formula & symmetry & system & method & remark & result \\
\hline
TiTaB4 & P6/mmm & - & ML-DFT (r2SCAN) & - & bulk modulus B 290 GPa \\
Pt$_2$GeS$_6$ & C2/m & Vac$_\text{S}$ & ML-DD-RSH-CAM & further charges may be stable & transition level ε(0/−) measured from the VBM 1.60 eV \\